Cs₃Sr₃Br₂F₁₉ [P1] | ML-DFT-r2SCAN (remark: without LO-TO splitting) | highest-frequency Γ mode without LO–TO splitting: 542 cm-1
monolayer phosphorene supported on Sb(0001) | ML-r2SCAN+rVV10 | work per unit area to rigidly separate the interface: 0.31 J m⁻²
Mn₂Rh₂Al [I4/mmm] | ML-DFT-r2SCAN | bulk elastic modulus: 159 GPa
V₄Ti₂Cu₅ [C2/m], (101̄) surface plane | ML-DFT-r2SCAN | electron work function: 3.91 eV
crystalline Mo₃VN₄ in contact with a-HfO₂ | ML-DFT-r2SCAN (remark: a learned potential made the glass) | unrelaxed W_ad: 2.03 J m⁻²
Al₅Sn₃ [P4/mmm], (111) surface plane | ML-DFT-r2SCAN | electron work function: 4.08 eV
CsUOSe₂ [P2₁/m] | ML-DFT-r2SCAN | orientation-averaged linear expansion coefficient α(300 K): 19.3 ×10⁻⁶ K⁻¹
RhIn on AlGaSb2(110) | ML-DFT-r2SCAN | γ_int: 0.34 J m⁻²
ordered MgSe₀.₇₅S₀.₂₅ [R3m] | ML-r2SCAN+rVV10 | predicted energy band gap: 3.30 eV
Bi₃O₂S₃ [C2/m] | ML-DFT-r2SCAN | electronic dielectric permittivity ε_el (r2SCAN meta-GGA): 10.6
Cd₄Ta₂O₉ [P3̄], Pt atom occupying a Ta lattice site (Pt_Ta) | an ML model of the study of a defect (r2SCAN, against HSE06's band edges) (remark: further charges may be stable) | mid-gap defect formation energy in the most favourable chemical-potential limit: 1.20 eV
FeNi on amorphous Al2O3 with 2 O/nm² between them | ML-DFT-r2SCAN (remark: a learned potential made the glass; this method failed a lab check) | WF_eff: 4.79 eV